Approximate values from a learned model for materials that may not exist (not calculations):

interface of SrₓCa₁₋ₓZrO₃ (x = 0.5) with BaₓPb₁₋ₓSnO₃ (x = 0.5) grown on Ba₀.₅Pb₀.₅Hf₀.₇₅Sn₀.₂₅O₃(001) by an ML model of a dielectric-dependent hybrid+SOC (remark: this method failed a lab check) -> valence band step from the second layer to the first layer -0.38 eV
interface of SrTiO₃ with K₀.₅Na₀.₅Ta₀.₅Nb₀.₅O₃ grown on SrTiO₃(001) by an ML model of a dielectric-dependent hybrid+SOC (remark: this method failed a lab check) -> valence band step from the second layer to the first layer 0.38 eV